{"formula": "La₃CuSiSe₇", "sg": "P6₃, No. 173", "case": "Naᵢ, in the growth limit that most favours this defect", "xc": "ML-r2SCAN+rVV10 with HSE06 band edges", "remark": "further charges may be stable", "formation energy (E_F = E_g/2) [eV]": 1.26}
{"formula": "InGaAs (In content 56.25%)/InAsP (P content 18.75%), pseudomorphic on InP(110)", "xc": "ML-HSE06 with spin–orbit coupling", "remark": "this method failed a lab check", "band offset VBM(first layer) − VBM(second layer) [eV]": -0.08}
{"formula": "C₁₈H₁₆F₄N₂", "sg": "P1̄, No. 2", "xc": "ML-r2SCAN+rVV10", "bulk modulus B_0 [GPa]": 12.5}
{"formula": "melt-quenched amorphous In–As–P–Se (7 at.% In, 13 at.% As, 7 at.% P and 73 at.% Se)", "xc": "ML-r2SCAN+rVV10", "remark": "a learned potential made the glass", "ρ [g/cm³]": 4.41}
{"formula": "a-Ni–Fe–Y (60 at.% Ni, 21 at.% Fe and 19 at.% Y)", "xc": "ML-r²SCAN", "remark": "a learned potential made the glass; the modulus is about 15% above a fully relaxed glass's", "Young's modulus [GPa]": 93}
{"formula": "K₄Ga₃Ag₂F₁₅", "sg": "C2/m, No. 12", "xc": "ML-r2SCAN and HSE06", "ε_s": 8.1}
{"formula": "Fe₂Pt₃Ti(PO₄)₆", "sg": "C2, No. 5", "xc": "ML-r2SCAN+U", "hole effective mass m_p* [m₀]": 12.3}
{"formula": "Ag₃Zr₂Ge", "sg": "P2₁/c, No. 14", "case": "(010) slab", "xc": "an ML model of the study of adsorption in HSE06+D4 (starting from r2SCAN's structures)", "OH adsorption energy (HSE06+D4) [eV]": -1.86}
{"formula": "SrGa2Si2O8", "sg": "C2/c", "case": "Cr on Ga's site", "xc": "ML-HSE", "remark": "further charges may be stable", "(+1/0) level relative to the valence band maximum [eV]": 2.93}
{"formula": "monolayer PtTe2 on RuAl(110)", "xc": "ML-r2SCAN+rVV10 with HSE06 band edges", "remark": "this method failed a lab check", "n-type Schottky barrier [eV]": 0.96}
{"formula": "melt-quenched amorphous Hf₀.₅₅La₀.₄₅Ox", "xc": "ML-r2SCAN+rVV10", "remark": "a learned potential made the glass", "E_form [eV atom⁻¹]": -3.77}
{"formula": "Ca₂Bi₅O₉Cl·H₂O", "sg": "Cc, No. 9", "xc": "ML-r²SCAN", "CBM effective mass [m₀]": 0.70}
{"formula": "LiBaUN3", "sg": "P21/m", "case": "(011) surface, from the bulk band edges", "xc": "ML-HSE", "valence band maximum below the vacuum level [eV]": 2.91}
{"formula": "melt-quenched amorphous Ti₀.₃₇La₀.₃₅Ta₀.₂₈Ox", "xc": "ML-r2SCAN with HSE06's shift", "remark": "a learned potential made the glass; this method failed a lab check", "estimated Tauc gap [eV]": 4.49}
{"formula": "InWOF₂", "sg": "P4/mmm, No. 123", "xc": "ML-r2SCAN+U", "remark": "without LO-TO splitting", "ω_max(Γ) [cm^-1]": 587}
{"formula": "NaNbO3/PbTiO3 on SrTiO3(001)", "xc": "an ML model of a dielectric-dependent hybrid with spin–orbit coupling", "remark": "this method failed a lab check", "band offset VBM(first layer) − VBM(second layer) [eV]": -1.28}